Compound	Method	Specific interface energy γ_i [J/m²]
Ta3B4 on AlN(10-10)	ML-r²SCAN	2.8